Estimated by a model fitted to DFT

compound; symmetry; system; method; result
GaN; P63mc; interstitial sulfur diffusion, wurtzite, charge +2; estimated r2SCAN; migration barrier 1.27 eV
SiC; F-43m; tantalum migration by the interstitial mechanism, 3C, charge 0; ML-estimated r2SCAN; kinetic barrier to long-range diffusion 1.56 eV
SnO2; P42/mnm; rhenium hopping via vacancies, rutile, on Sn's site, paired with a vacancy of Sn, charge -1; estimated r2SCAN; rate-limiting migration barrier 3.52 eV
ZrSiO4; I41/amd; interstitial Nb atom in charge state +1, zircon-type; estimated r2SCAN; migration energy 0.49 eV
fcc Rh; -; vacancy-mediated Ag_Rh (V_Rh partner); estimated r2SCAN; migration enthalpy 1.81 eV
fluorite-type NiSi2; -; W_Si bound to a nearest-neighbour Si vacancy; ML-predicted r2SCAN; energy barrier for diffusion (excluding formation) 1.92 eV
AlN; P63mc; molybdenum migration by the interstitial mechanism, wurtzite, charge +1; ML-r2SCAN; hopping barrier for long-range diffusion 2.03 eV
rock-salt MgO; -; interstitial Cl atom carrying total charge -1; ML-predicted r2SCAN; rate-limiting migration barrier 1.45 eV
bixbyite In2O3; -; Nb on In moving with a neighbouring V_In in charge state -1; estimated r2SCAN; migration energy 3.03 eV
Al2O3; C2/m; chromium migration by the interstitial mechanism, θ-phase, charge +2; ML-HSE06; migration barrier 0.73 eV
ZnSe; F-43m; Hf migration by the interstitial mechanism, zinc-blende, charge +1; estimated HSE06; diffusion barrier 1.52 eV
YOF; -; Hf_int with charge +2, rhombohedral; surrogate HSE06; migration energy 1.82 eV